A fitted model's guesses for possibly hypothetical materials (not simulated directly)

formula, theory, remark, mass density (ρ) [g/cc]
"a-Ta₂O₅–TiO₂ (38.9 mol% Ta₂O₅, 61.1 mol% TiO₂)", ML-r2SCAN+rVV10, a learned potential made the glass, 6.3
a-Ga₁₁Te₁₅Se₇₄ (at.%), ML-r2SCAN+rVV10, a learned potential made the glass, 4.6
Zr₆₉Hf₂₁La₁₀ amorphous alloy (at.%), ML-r2SCAN, a learned potential made the glass, 7.9
a-Ag₅₈Se₂₄S₁₈ (at.%), ML-r2SCAN+rVV10, a learned potential made the glass, 7.0
amorphous Si47Al33Y20 oxynitride with 18% N, ML-r2SCAN+rVV10, a learned potential made the glass, 3.3
"a-BaO–Y₂O₃ (88.9 mol% BaO, 11.1 mol% Y₂O₃)", ML-r2SCAN+rVV10, a learned potential made the glass, 5.4
"a-Ga₂O₃–In₂O₃–BaO–SnO₂ (31 mol% Ga₂O₃, 24 mol% In₂O₃, 24.8 mol% BaO, 20.2 mol% SnO₂)", ML-r2SCAN+rVV10, a learned potential made the glass, 5.9
amorphous In52Si29Ge19 oxide, ML-r2SCAN+rVV10, a learned potential made the glass, 5.1
a-HfO₂-ZrO₂ (molar ratio 89:11), ML-r2SCAN+rVV10, a learned potential made the glass, 9.1
Co₆₆La₂₈B₆ amorphous alloy (at.%), ML-r2SCAN, a learned potential made the glass, 7.4
"a-Y₂O₃–Al₂O₃–HfO₂–Sc₂O₃ (37.4 mol% Y₂O₃, 18.7 mol% Al₂O₃, 37.4 mol% HfO₂, 6.5 mol% Sc₂O₃)", ML-r2SCAN+rVV10, a learned potential made the glass, 5.8
"a-ZnO–Y₂O₃–TiO₂ (78.4 mol% ZnO, 13.6 mol% Y₂O₃, 8 mol% TiO₂)", ML-r2SCAN+rVV10, a learned potential made the glass, 5.4